Neural-network predictions (not calculations).

ML-r2SCAN with HSE06 band edges run on Ag2BaSiO4 (I-42m), Pd_Ag center, in the growth regime where the defect forms most readily (remark: further charges may be stable) finished: formation energy for E_F in the middle of the band gap = 0.98 eV
ML-r²SCAN run on Zn8Cu4Sr (I4/mmm) finished: enthalpy of formation = -0.13 eV atom⁻¹
ML-r²SCAN run on La-Ni-P glass (22 at.% Ni and 21 at.% P, balance La) (remark: a learned potential made the glass) finished: ΔE_f = -0.69 eV atom⁻¹
ML-HSE06 + SOC run on Cd0.875Mg0.125S0.5Se0.5/InAs0.125P0.875 on ZnTe(110) (remark: this method failed a lab check) finished: CBO (second layer − the first layer) = -0.12 eV
ML-r²SCAN run on Zn5Pd5Sr2 (P1) finished: ω_p = 4.00 eV
ML-r²SCAN run on TaGeON glass (30.3 at.% Ta, 3.8 at.% Ge, 31 at.% O and 34.9 at.% N) (remark: a learned potential made the glass) finished: ε(0) = 24.2
an ML model of a learned potential run on strontium magnesium silicon titanium oxide glass (Sr0.49Mg0.28Si0.14Ti0.09O1.23) finished: ρ_mass = 3.85 g/cm³
ML-r²SCAN run on Sn/N-terminated diamond(111) metal-semiconductor junction finished: interface energy = 3.87 J/m²
ML-HSE06 + SOC run on Si0.78125Ge0.21875/Si on Si0.875Ge0.125(001) (remark: this method failed a lab check) finished: VBO (first layer − the second layer) = 0.17 eV
ML-r2SCAN with HSE06 band edges run on VHf2Y3BaO12 (P-3), vanadium-on-Hf antisite, in the growth regime where the defect forms most readily (remark: further charges may be stable) finished: formation energy for E_F in the middle of the band gap = 0.04 eV
ML-HSE run on NF3·3HF (R-3) finished: estimated E_gap = 9.29 eV
ML-r2SCAN+rVV10 with HSE06 band edges run on ZrTe(10-10)/Sr2Ta2O7(010) Schottky contact (remark: this method failed a lab check) finished: n-SBH = 1.55 eV